Surrogate-model predictions for materials that may not exist:

- Zn₀.₅Cd₀.₅Se₀.₅Te₀.₅/In₀.₁₈₇₅Al₀.₇₅Ga₀.₀₆₂₅As₀.₆₂₅Sb₀.₃₇₅ interface (substrate: InP(001)): ML-HSE06 with spin–orbit coupling (remark: this method failed a lab check) conduction band offset E_c(In₀.₁₈₇₅Al₀.₇₅Ga₀.₀₆₂₅As₀.₆₂₅Sb₀.₃₇₅) − E_c(Zn₀.₅Cd₀.₅Se₀.₅Te₀.₅) 0.5 eV
- ZnS₀.₈₁₂₅Te₀.₁₈₇₅/Al₀.₉₃₇₅Ga₀.₀₆₂₅As interface (substrate: GaAs(001)): ML-HSE06 with spin–orbit coupling (remark: this method failed a lab check) conduction band offset E_c(Al₀.₉₃₇₅Ga₀.₀₆₂₅As) − E_c(ZnS₀.₈₁₂₅Te₀.₁₈₇₅) 0.1 eV
- In₀.₀₆₂₅Al₀.₃₇₅Ga₀.₅₆₂₅Sb/In₀.₆₂₅Ga₀.₃₇₅As₀.₇₅Sb₀.₂₅ interface (substrate: GaAs(001)): ML-HSE06 with spin–orbit coupling (remark: this method failed a lab check) conduction band offset E_c(In₀.₆₂₅Ga₀.₃₇₅As₀.₇₅Sb₀.₂₅) − E_c(In₀.₀₆₂₅Al₀.₃₇₅Ga₀.₅₆₂₅Sb) -0.4 eV
- InAs/In₀.₁₈₇₅Al₀.₈₁₂₅As interface (substrate: InP(001)): ML-HSE06 with spin–orbit coupling (remark: this method failed a lab check) conduction band offset E_c(In₀.₁₈₇₅Al₀.₈₁₂₅As) − E_c(InAs) 1.0 eV